Rough figures, taken from calculations and perturbed at random

Crystal, Case, Functional, Remark, "Pairing energy (neutral pair from neutral constituents, positive if bound) [eV]"
ferroelectric orthorhombic HfO2, strontium-for-hafnium substitution paired with a titanium-for-hafnium substitution (Sr_Hf–Ti_Hf), approximate HSE, the host may rearrange around Sr_Hf–Ti_Hf(0), 0.4